Surrogate-model predictions

{"formula": "P63/mmc Ta4AlC3(0001) on I-42d CuInSe2(110)", "xc": "estimated r2SCAN+rVV10", "remark": "this method failed a lab check: work of separation", "ideal work of separation [J m-2]": 2.49}
{"formula": "cubic lithium(100) grown on orthorhombic calcium bromide (100)", "xc": "estimated r2SCAN+rVV10", "remark": "this method failed a lab check: work of separation", "ideal work of separation [J m-2]": 0.37}
{"formula": "cubic HoRh(111) grown on hexagonal tungsten carbide (10-10)", "xc": "estimated r2SCAN+rVV10", "ideal work of separation [J m-2]": 3.88}
{"formula": "film of zirconium(0001) on barium sulfate (100)", "xc": "estimated r2SCAN+rVV10", "remark": "this method failed a lab check: a work of adhesion's change between two substrates", "ideal work of separation [J m-2]": 1.15}
{"formula": "cubic tantalum(111) grown on orthorhombic ZrPtGe(001)", "xc": "estimated r2SCAN+rVV10", "ideal work of separation [J m-2]": 4.73}
{"formula": "hexagonal molybdenum monocarbide (10-10) grown on tetragonal rubidium azide (112)", "xc": "estimated r2SCAN+rVV10", "remark": "this method failed a lab check: work of separation", "ideal work of separation [J m-2]": 0.65}
{"formula": "cubic cobalt aluminide (111) grown on trigonal zirconium ditelluride (0001)", "xc": "estimated r2SCAN+rVV10", "ideal work of separation [J m-2]": 2.32}
{"formula": "Au(001) on LaAlO3(10−14) (rhombohedral perovskite structure)", "xc": "estimated r2SCAN+rVV10", "remark": "this method failed a lab check: a work of adhesion's change between two substrates", "ideal work of separation [J m-2]": 0.9}